Calculated results with some random noise added

## monoclinic hafnia, $\mathrm{Ta_{Hf}}$-$\mathrm{N_{O}}$ associate
approximate HSE06 results
binding energy (positive if they attract) (N_O(-1) + Ta_Hf(0) → N_O–Ta_Hf(-1)): 0.04 eV

## BeO [P63mc], Na migration by the interstitial mechanism, wurtzite, charge +1
approximate HSE06 results
migration barrier (within the (0 0 1) plane): 0.26 eV

## B3 aluminum arsenide, $\mathrm{V_{As}}$-$\mathrm{Si_{Al}}$ associate
approximate HSE06 results
remark: Si_Al–v_As can rearrange into a lower defect
binding energy (positive if they attract) (between neutral defects): 1.67 eV

## zinc-blende CdTe [F-43m], Ga on Cd's site next to Na on Cd's site
approximate HSE06 results
binding energy (positive if they attract) (Ga_Cd(+1) + Na_Cd(-1) → Ga_Cd–Na_Cd(0)): 0.35 eV

## alpha-SnO [P4/nmm], F on O's site next to Y on Sn's site
approximate HSE06 results
remark: F_O–Y_Sn(0) has rearranged away from the named sites
binding energy (positive if they attract) (between neutral defects): 0.74 eV

## alpha-quartz SiO2 [P3221], C on O's site next to F on O's site
approximate HSE06 results
remark: C_O–F_O(0) has rearranged away from the named sites
binding energy (positive if they attract) (C_O(-1) + F_O(+1) → C_O–F_O(0)): 3.99 eV

## BN [F-43m], vacancy of B next to interstitial H
approximate HSE06 results
remark: v_B(-3) may not be converged
binding energy (positive if they attract) (v_B(-3) + H_i(+1) → v_B–H_i(-2)): 7.18 eV

## zinc-blende gallium arsenide, $\mathrm{Te_{As}}$-$\mathrm{Cu_{Ga}}$ associate
approximate HSE06 results
binding energy (positive if they attract) (Cu_Ga(-1) + Te_As(+1) → Cu_Ga–Te_As(0)): 0.56 eV

## wurtzite gallium nitride [P6$_3$mc], $\mathrm{Be_{i}}$-$\mathrm{Fe_{Ga}}$ associate
approximate HSE06 results
binding energy (positive if they attract) (Fermi level at the valence band's top): 0.35 eV

## La$_2$O$_3$ (lanthana) [P$\bar{3}$m1], As interstitial migration, hexagonal, q=+3
approximate HSE06 results
remark: The lowest form's or the saddle's largest moves, in the smaller cell and then in HSE06, add up to over 0.8 Å, so HSE06's value is less sure
migration barrier (within the (0 0 1) plane): 2.3 eV

## periclase (magnesium oxide), $\mathrm{Ti_{Mg}}$-$\mathrm{F_{O}}$ associate
approximate HSE06 results
binding energy (positive if they attract) (F_O(+1) + Ti_Mg(+2) → F_O–Ti_Mg(+3)): -1.53 eV

## 4H-silicon carbide [P6$_3$mc], $\mathrm{O_{C}}$-$\mathrm{Al_{Si}}$ associate
approximate HSE06 results
binding energy (positive if they attract) (Al_Si(-1) + O_C(0) → Al_Si–O_C(-1)): 0.69 eV

## InP (indium phosphide) [F$\bar{4}$3m], Ca interstitial migration, zinc-blende, q=+2
approximate r2SCAN results
migration barrier (in all three dimensions): 1.77 eV

## hexagonal germania, $\mathrm{V_{O}}$-$\mathrm{N_{O}}$ associate
approximate HSE06 results
remark: N_O–v_O(0) has rearranged away from the named sites
binding energy (positive if they attract) (N_O(0) + v_O(0) → N_O–v_O(0)): 1.71 eV

## bixbyite In2O3 [Ia-3], Mo on In's site next to Sn on In's site
approximate HSE06 results
binding energy (positive if they attract) (Mo_In(+1) + Sn_In(+1) → Mo_In–Sn_In(+2)): -0.64 eV

## ZrSiO4 [I41/amd], Al on Si's site next to F on O's site
approximate HSE06 results
binding energy (positive if they attract) (Al_Si(-1) + F_O(0) → Al_Si–F_O(-1)): 0.35 eV

## diamond (carbon), $\mathrm{Ge_{C}}$-$\mathrm{Al_{C}}$ associate
approximate HSE06 results
transition level above valence band (0/-1): 3.14 eV

## ordered Hf$_{0.5}$Zr$_{0.5}$O$_2$ [Pc], $\mathrm{N_{O}}$-$\mathrm{Mg_{Hf}}$ associate, atomically ordered alloy
approximate HSE06 results
transition level above valence band (-1/-3): 2.9 eV

## Ga$_2$O$_3$ (gallium(III) oxide) [C2/m], diffusion of Ga-site Ti via Ga vacancies, β-phase, q=-2
approximate HSE06 results
migration barrier (along [0 1 0]): 2.41 eV

## rhombohedral LAO, $\mathrm{H_{i}}$-$\mathrm{Si_{Al}}$ associate
approximate HSE06 results
remark: Si_Al–H_i(+2) is lower with its parts further apart
binding energy (positive if they attract) (Si_Al(+1) + H_i(+1) → Si_Al–H_i(+2)): -0.58 eV

## wurtzite aluminum nitride, $\mathrm{O_{N}}$-$\mathrm{Ca_{Al}}$ associate
approximate HSE06 results
transition level above valence band (+1/0): 1.13 eV

## SnO$_2$ (tin dioxide) [P4$_2$/mnm], As interstitial migration, rutile, q=+5
approximate r2SCAN results
migration barrier (along [0 0 1]): 0.59 eV

## monoclinic zirconium dioxide [P2$_1$/c], $\mathrm{V_{O}}$-$\mathrm{Nb_{Zr}}$ associate
approximate HSE06 results
transition level above valence band (0/-1): 4.86 eV

## Pt [Fm-3m], Ru migration by the vacancy mechanism, fcc, on Pt's site, paired with a vacancy of Pt
approximate r2SCAN results
remark: The final single points moved r2SCAN's barrier by -0.27 eV, so it depends on the k-points, or on which electronic state a run finds
migration barrier (in all three dimensions): 1.8 eV